Estimated by a model fitted to DFT

compound	symmetry	system	functional	remark	result
cubic calcium fluoride	Fm$\bar{3}$m	vacancy-mediated S diffusion on the F sublattice, fluorite-type, charge state 0	estimated HSE	-	migration barrier 1.75 eV
cubic diamond (carbon)	-	B$_{\mathrm{C}}$-V$_{\mathrm{C}}$ pair	estimated HSE	shallow levels aren't counted	(0/-) thermodynamic transition level below the conduction band edge 3.74 eV
monoclinic ordered Hf$_{0.5}$Zr$_{0.5}$O$_2$	Pc	Ba$_{\mathrm{Zr}}$-P$_{\mathrm{O}}$ pair, compositionally ordered alloy	ML-predicted HSE	shallow levels aren't counted	(+/-) thermodynamic transition level above the valence band edge 2.9 eV
α-quartz SiO2	P3221	Ag on Si's site next to interstitial Cu	surrogate HSE	shallow levels aren't counted	(-/2-) thermodynamic transition level below the conduction band edge 3.48 eV
wurtzite BeO	P63mc	Ge on Be's site next to a vacancy of Be	ML-HSE	shallow levels aren't counted	(2-/4-) thermodynamic transition level above the valence band edge 9.07 eV
gallium nitride	-	Cu$_{\mathrm{i}}$-Li$_{\mathrm{i}}$ pair	ML-predicted HSE	shallow levels aren't counted	(3+/2+) thermodynamic transition level below the conduction band edge 3.14 eV
ferroelectric orthorhombic hafnium oxide	-	Mg$_{\mathrm{Hf}}$-W$_{\mathrm{Hf}}$ pair	ML-HSE	-	pair binding energy (neutral pair from neutral constituents, energy cost of separating the pair) 5.14 eV
zinc selenide	-	C$_{\mathrm{Se}}$-O$_{\mathrm{i}}$ pair	ML-HSE	-	pair binding energy (neutral pair from neutral constituents, energy cost of separating the pair) 1.31 eV
bixbyite In2O3	Ia-3	Se on O's site next to Sn on In's site	ML-HSE	-	pair binding energy ((Se$_{\mathrm{O}}$-Sn$_{\mathrm{In}}$)$^{3+}$ from Se$_{\mathrm{O}}^{2+}$ + Sn$_{\mathrm{In}}^{+}$, energy cost of separating the pair) -0.85 eV
θ-Al2O3	C2/m	S on O's site next to interstitial F	surrogate HSE	shallow levels aren't counted	(+/-) thermodynamic transition level above the valence band edge 2.58 eV
magnesium oxide	-	N$_{\mathrm{O}}$-Sr$_{\mathrm{Mg}}$ pair	estimated HSE	shallow levels aren't counted	(2+/+) thermodynamic transition level above the valence band edge 0.51 eV
beta-Ga2O3	C2/m	Na on Ga's site next to interstitial Co	ML-estimated HSE	shallow levels aren't counted	(0/-) thermodynamic transition level above the valence band edge 3.39 eV
InP	F-43m	O migration by the interstitial mechanism, zinc-blende, charge -2	ML-estimated r²SCAN	-	migration barrier 1.86 eV
cubic yttrium oxide	Ia$\bar{3}$	B diffusing interstitially, bixbyite, charge state +3	surrogate r²SCAN	-	migration barrier 2.02 eV
rhombohedral lanthanum aluminate	-	Ca$_{\mathrm{Al}}$-Cd$_{\mathrm{Al}}$ pair	ML-predicted HSE	shallow levels aren't counted	(2+/+) thermodynamic transition level above the valence band edge 0.32 eV
tetragonal SrTiO3	I4/mcm	Ga on Sr's site next to interstitial H	surrogate HSE	shallow levels aren't counted	(2+/0) thermodynamic transition level below the conduction band edge 0.29 eV
aluminum nitride	-	In$_{\mathrm{Al}}$-V$_{\mathrm{N}}$ pair	ML-estimated HSE	-	pair binding energy ((In$_{\mathrm{Al}}$-V$_{\mathrm{N}}$)$^{+}$ from In$_{\mathrm{Al}}^{0}$ + V$_{\mathrm{N}}^{+}$, energy cost of separating the pair) 0.83 eV
4H-silicon carbide	P6$_3$mc	F$_{\mathrm{C}}$-K$_{\mathrm{i}}$ pair	ML-estimated HSE	shallow levels aren't counted	(2+/+) thermodynamic transition level above the valence band edge 1.99 eV
monoclinic ZrO2	P21/c	Mn on Zr's site next to Si on Zr's site	surrogate HSE	shallow levels aren't counted	(2+/+) thermodynamic transition level above the valence band edge 0.68 eV
gallium arsenide	-	Ti$_{\mathrm{Ga}}$-O$_{\mathrm{i}}$ pair	ML-predicted HSE	shallow levels aren't counted	(+/0) thermodynamic transition level above the valence band edge 0.75 eV
germanium	-	Be$_{\mathrm{Ge}}$-F$_{\mathrm{i}}$ pair	ML-predicted HSE	-	pair binding energy (p-type limit, E$_F$ = E$_v$, energy cost of separating the pair) 1.25 eV
wurtzite ZnO	P63mc	In on Zn's site next to interstitial vanadium (V, which isn't a vacancy)	ML-HSE	shallow levels aren't counted	(3+/2+) thermodynamic transition level below the conduction band edge 1.15 eV
hexagonal boron nitride	-	Sc$_{\mathrm{B}}$-Zr$_{\mathrm{B}}$ pair	estimated HSE	shallow levels aren't counted	(0/-) thermodynamic transition level above the valence band edge 4.25 eV
cadmium telluride	-	Ag$_{\mathrm{Cd}}$-Ti$_{\mathrm{Cd}}$ pair	ML-estimated HSE	shallow levels aren't counted	(0/-) thermodynamic transition level above the valence band edge 1.14 eV